Estimated by a model fitted to DFT

Calculations on interstitial N diffusion in polar orthorhombic hafnium dioxide (3- charge state) with ML-HSE06 hybrid DFT yield a migration barrier of 1.25 eV.
With estimated HSE06 hybrid DFT, we obtain for the (N(i) + F(i)) complex in beta-silicon carbide a pairing energy (energy released on pairing) for (F(i)–N(i))[2+] formed from F(i)[1+] + N(i)[1+] of 1.52 eV.